ML-r²SCAN+rVV10 with HSE06 band edges gives a rhombohedral As(0001)/TiO2(100) [P42/mnm] Schottky contact (remark: this method failed a lab check) a barrier height ΦBn of 0.4 eV.
ML-r²SCAN+rVV10 with HSE06 band edges gives a CaCu5-type YCo5(0001)/monoclinic SrGa4O7(110) Schottky contact (remark: this method failed a lab check) a barrier height ΦBn of 0.4 eV.
ML-r²SCAN+rVV10 with HSE06 band edges gives I4/mcm W5Si3(100) on P-3m1 HfS2(0001) (remark: this method failed a lab check) a barrier height ΦBn of 0.2 eV.
ML-r²SCAN+rVV10 with HSE06 band edges gives a cubic Ni3Ge(111)/cubic KCl(100) Schottky contact (remark: this method failed a lab check) a barrier height ΦBn of 2.7 eV.
ML-r²SCAN+rVV10 with HSE06 band edges predicts that a full-Heusler Co2FeAl(110)/rhombohedral CaCN2(01-12) Schottky contact (remark: this method failed a lab check) has a barrier height ΦBn of 2.4 eV.
ML-r²SCAN+rVV10 with HSE06 band edges gives C2/m Nb6C5(11-1) on Cmce KO(110), fit 4 (remark: this method failed a lab check) a barrier height ΦBn of 2.1 eV.
ML-r²SCAN+rVV10 with HSE06 band edges predicts that P42/mnm IrO2(100) on P63/mmc SrIn2P2(0001) (remark: this method failed a lab check) has a barrier height ΦBn of 0.9 eV.
ML-r²SCAN+rVV10 with HSE06 band edges predicts that a C49 ZrSi2(001)/trigonal AgScSe2(0001) Schottky contact (remark: this method failed a lab check) has a barrier height ΦBn of 1.0 eV.
ML-r²SCAN+rVV10 with HSE06 band edges predicts that a cubic La(111)/orthorhombic Y3TaO7(100) Schottky contact (remark: this method failed a lab check) has a barrier height ΦBn of 0.6 eV.
ML-r²SCAN+rVV10 with HSE06 band edges gives R-3m PdCoO2(0001) on Fd-3m C(100), fit 2 (remark: this method failed a lab check) a barrier height ΦBn of 4.4 eV.
ML-r²SCAN+rVV10 with HSE06 band edges predicts that a rutile-type RuO2(110)/hexagonal AlN(0001)A Schottky contact (remark: this method failed a lab check) has a barrier height ΦBn of 3.7 eV.
ML-r²SCAN+rVV10 with HSE06 band edges predicts that a hexagonal Zr(10-10)/trigonal Te(10-10) Schottky contact (remark: this method failed a lab check) has a barrier height ΦBn of 0.4 eV.